Estimates for ideal, clean interfaces

[ML-predicted r²SCAN+rVV10] MgB₂ (101̄1) [P6/mmm] grown on CuAu (001) [P4/mmm]: work of separation (WoS) = 3.13 J/m^2
[ML-predicted r²SCAN+rVV10] Pmmn RuB2(110) on P31c Si3N4(10-10) (remark: this method failed a lab check: work of separation): work of separation (WoS) = 2.46 J/m^2
[ML-predicted r²SCAN+rVV10] MoO₂ (010) [P2₁/c] grown on MoN (112̄0) [P6₃mc]: work of separation (WoS) = 2.55 J/m^2
[ML-predicted r²SCAN+rVV10] Mg (0001) [P6₃/mmc] grown on PbI₂ (0001) [P6₃mc] (remark: this method failed a lab check: work of separation): work of separation (WoS) = 0.17 J/m^2
[ML-predicted r²SCAN+rVV10] BaPd (111) [Cmcm] grown on Ti₅Si₃ (101̄0) [P6₃/mcm]: work of separation (WoS) = 2.21 J/m^2
[ML-predicted r²SCAN+rVV10] CaZnF₄ (001) [I4₁/a] grown on HfO₂ (100) [Pca2₁]: work of separation (WoS) = 2.35 J/m^2
[ML-predicted r²SCAN+rVV10] ZrC (100) [Fm3̄m] grown on SmRh (111) [Pm3̄m]: work of separation (WoS) = 2.77 J/m^2
[ML-predicted r²SCAN+rVV10] Cu (100) [Fm3̄m] grown on Ti₉Se₂ (010) [Pbam]: work of separation (WoS) = 2.62 J/m^2
[ML-predicted r²SCAN+rVV10] Y₂C (101̄4) [R3̄m] grown on Co₂MnGa (100) [Fm3̄m]: work of separation (WoS) = 3.12 J/m^2
[ML-predicted r²SCAN+rVV10] SiO₂ (110) [I4̄2d] grown on BaWO₄ (101) [I4₁/a]: work of separation (WoS) = 1.39 J/m^2
[ML-predicted r²SCAN+rVV10] Fm-3m Al(100) on I41/a BaMoO4(001) (remark: this method failed a lab check: work of separation): work of separation (WoS) = 0.71 J/m^2
[ML-predicted r²SCAN+rVV10] NdSe (100) [Fm3̄m] grown on TaB (001) [Cmcm]: work of separation (WoS) = 2.43 J/m^2